Predictions of a model fitted to DFT for real and hypothetical materials (not first-principles results)

ML-DFT (r2SCAN) predicts that triclinic KLiS2O7 (space group P-1) has a G of 12.7 GPa.
ML-DFT (r2SCAN) gives Ba3Ca on HfO2, interfacial oxygen 4.5 nm⁻² (remark: a learned potential made the glass; this method failed a lab check) a Φ_m,eff of 3.31 eV.
ML-r²SCAN on a learned potential's paths gives palladium vacancy hopping in orthorhombic La15Al2CuNi12Pd12 (space group Pmm2) (path: the easiest) an activation barrier for hopping of 1.06 eV.
ML-DFT (r2SCAN) gives orthorhombic CoScCrO4 (space group Imma) a valence-band hole effective mass of 4.1 m_0.
ML-r²SCAN+rVV10 gives amorphous Sn88In6Mg6 oxide (remark: a learned potential made the glass) a tensile modulus of 128 GPa.
ML-r²SCAN+rVV10 gives glassy Si0.99Ta0.01OxNy (N/(N+O) = 0.72) (remark: a learned potential made the glass) a mass density (ρ) of 2.99 g/cm3.
ML-r²SCAN+rVV10 gives orthorhombic YLaPd (space group Cmcm) an estimated bandgap of 0.00 eV.
ML-r²SCAN+rVV10 gives a WB(001)/tetragonal PbTiO3(100) junction (remark: this method failed a lab check) a work of separation per unit area of 1.88 J m⁻².
ML-DFT (r2SCAN) predicts that Ti8C4O (space group P-4m2) has an estimated bandgap of 0.00 eV.
ML-r²SCAN+rVV10 predicts that glassy Hf0.51Ga0.49O1.755 (remark: a learned potential made the glass) has a mass density (ρ) of 7.57 g/cm3.
ML-hybrid DFT (HSE06) predicts that triclinic KScHBP2O9 (space group P-1) has a high-frequency relative permittivity of 2.54.
ML-HSE06 + SOC gives the AlSb/InxAl1−xAs (x = 0.0625) heterojunction, coherently strained to (001)-oriented In0.1875Al0.8125Sb (remark: this method failed a lab check) a valence band offset ΔE_v (positive if lower in In0.0625Al0.9375As) of 0.24 eV.